Surrogate-model predictions for possibly hypothetical materials.

HfSi on O-terminated diamond(110) by ML-DFT (r2SCAN) → interfacial energy per unit area (γ_int) -2.9 J/m²
Mg₀.₄₈Al₀.₃Ti₀.₁₂Si₀.₁O₁.₃₇ glass by ML-DFT (r2SCAN) (remark: a learned potential made the glass) → formation energy E_f -3.0 eV per atom
orthorhombic Sr₃GaP₃(021) surface in #64, from the bulk band edges by ML-DFT (r2SCAN) → ionization potential 3.1 eV
Ga in Pd at 450 K by ML-DFT (r2SCAN) → intergranular segregation free energy -0.3 eV